Machine-learning estimates, not calculations

Formula & Theory & Remark & Work of separation [J/m²] \\
\hline
RhSi (111)/CuTe (001) & ML-r2SCAN+rVV10 & - & 1.3 \\
ZnAl$_2$Se$_4$ (100)/CuScO$_2$ (11$\bar{2}$0) & ML-r2SCAN+rVV10 & - & 0.48 \\
AuZn (111)/ZrTe$_5$ (010) & ML-r2SCAN+rVV10 & - & 0.58 \\
NiSi$_2$ (111)/RbTbSe$_2$ (10$\bar{1}$4) & ML-r2SCAN+rVV10 & this method failed a lab check: work of separation & 0.54 \\
Sr (0001)/K$_2$Se (111) & ML-r2SCAN+rVV10 & this method failed a lab check: work of separation & 0.24 \\
Ti$_2$O$_3$ (11$\bar{2}$0)/ScGe (001) & ML-r2SCAN+rVV10 & - & 1.6 \\
HoTl (111)/Na$_2$PtO$_2$ (011) & ML-r2SCAN+rVV10 & this method failed a lab check: work of separation & 1.3 \\
CaAg (001)/ZnO (0001)A & ML-r2SCAN+rVV10 & this method failed a lab check: work of separation & 2.91 \\
Pd$_7$Se$_2$ (10$\bar{1}$)/K$_2$S (110) & ML-r2SCAN+rVV10 & this method failed a lab check: work of separation & 1.09 \\
Fm-3m NdTe(100) on I-42d CuGaS2(110) & ML-r2SCAN+rVV10 & this method failed a lab check: work of separation & 0.99 \\
CoPt (100)/AlGaN$_2$ (010) [wurtzite (10-10)] & ML-r2SCAN+rVV10 & this method failed a lab check: work of separation & 2.2 \\
Cmce Ga(100) on P63/mmc Zr(0001) & ML-r2SCAN+rVV10 & - & 3.25 \\